Surrogate-model predictions

{"compound": "film of cubic HfMo₂(100) on cubic LuRh₂(100)", "method": "estimated r2SCAN+rVV10", "work of separation [J/m²]": 5.98}
{"compound": "Pnma PtSi(100) on Fm-3m Fe3Al(111)", "method": "estimated r2SCAN+rVV10", "work of separation [J/m²]": 4.36}
{"compound": "film of tetragonal Ba₂Nb₅O₉(001) on orthorhombic CaTi₂O₄(021)", "method": "estimated r2SCAN+rVV10", "work of separation [J/m²]": 2.18}
{"compound": "film of hexagonal AlN(101̄0) on rhombohedral RbYS₂(101̄1)", "method": "estimated r2SCAN+rVV10", "work of separation [J/m²]": 0.66}